# Machine-learning estimates

amorphous 74.2BaO–25.8B$_{2}$O$_{3}$ (mol%) | ML-r²SCAN with HSE06's shift (remark: a learned potential made the glass; this method failed a lab check) | predicted Tauc gap 5.04 eV
a-S$_{26}$Sb$_{16}$In$_{38}$Te$_{20}$ | ML-r²SCAN with HSE06's shift (remark: a learned potential made the glass; this method failed a lab check) | predicted Tauc gap 0.50 eV
amorphous Ta3Si64Se33 | ML-r²SCAN with HSE06's shift (remark: a learned potential made the glass; this method failed a lab check) | predicted Tauc gap 1.55 eV
amorphous 28.2Ga$_{2}$O$_{3}$–39.7SiO$_{2}$–32.1SnO$_{2}$ (mol%) | ML-r²SCAN with HSE06's shift (remark: a learned potential made the glass; this method failed a lab check) | predicted Tauc gap 3.50 eV
amorphous Ge26Si25Te32Se17 | ML-r²SCAN with HSE06's shift (remark: a learned potential made the glass; this method failed a lab check) | predicted Tauc gap 0.90 eV
amorphous 36.1Al$_{2}$O$_{3}$–32.7HfO$_{2}$–31.3PbO (mol%) | ML-r²SCAN with HSE06's shift (remark: a learned potential made the glass; this method failed a lab check) | predicted Tauc gap 4.02 eV
a-Sb$_{19}$In$_{12}$Ag$_{18}$Se$_{51}$ | ML-r²SCAN with HSE06's shift (remark: a learned potential made the glass; this method failed a lab check) | predicted Tauc gap 1.05 eV
amorphous B43Si40Zr17 oxynitride with 20% N | ML-r²SCAN with HSE06's shift (remark: a learned potential made the glass; this method failed a lab check) | predicted Tauc gap 4.61 eV